Estimates, from a fitted model

Columns: ML-estimated θ_D [K]; ML-estimated thermal conductivity [W m⁻¹ K⁻¹]; ML-estimated bulk modulus K [GPa]
CaRu2Ge2: 308, 16.0, 107
CoO3: 372, 6.9, 37.0
LaCo2Al9: 482, 40.1, 94
Ho4Al3B2: 338, 14.2, 82
Li2Al2B2O7: 662, 3.67, 72
BaRu2C2: 300, 11.8, 98
ZrAlCl2: 275, 5.5, 37.4
CoTe [P63/mmc]: 271, 15.3, 87
Cs(AgSe)2: 144, 1.19, 30.7
SrBi3Au: 129, 10.8, 51
Na0.58Ca0.42Cu3Ru4O12: 528, 6.0, 226
Li4Gd2InSi3Ge2: 361, 1.88, 64
Os3Sb7: 317, 7.9, 129
CoNi0.25N: 464, 13.8, 200
Lu0.6Sc0.4MnSi: 374, 3.78, 110
Pr2Cd: 168, 7.7, 39.5